Machine-learning estimates, not calculations

1. α-quartz SiO2 in P3221, Li at a Si site beside a B atom occupying a Si site: ML-HSE06 (remark: shallow levels aren't counted) ε(0/-1) − E_V 2.4 eV
2. monoclinic ZrO2, Nb replacing a Zr atom paired with P on the Zr site: surrogate HSE06 (remark: shallow levels aren't counted) +2/+1 level, VBM-referenced 3.88 eV
3. anatase TiO2, interstitial Be beside Al in place of one Ti atom: ML-estimated HSE06 (remark: shallow levels aren't counted) transition level above valence band (+2/+1) 0.54 eV
4. B3 AlAs, Sn_Al-V_Al complex: ML-predicted HSE06 (remark: shallow levels aren't counted) transition level above valence band (-1/-2) 1.09 eV
5. monoclinic HfO2, nearest-neighbour configuration of a single W atom replacing Hf and Cu at an interstitial site: ML-HSE06 (remark: shallow levels aren't counted) transition level above valence band (0/-1) 4.86 eV
6. 4H-SiC in P63mc, F_C substitutional defect and a single Mo atom replacing C on neighbouring sites: estimated HSE06 (remark: shallow levels aren't counted) (+1/0) level measured from the valence band maximum 2.35 eV
7. wurtzite ZnO in P63mc, nearest-neighbour pair of Co at an interstitial site and one B atom in place of a host Zn atom: ML-predicted HSE06 (remark: shallow levels aren't counted) location of ε(+4/+3) above the valence band edge 0.16 eV
8. CaF2 in Fm-3m, substitutional Te on the F site in the first coordination shell of the Cr_i defect: surrogate HSE06 (remark: shallow levels aren't counted) location of ε(0/-1) above the valence band edge 6.95 eV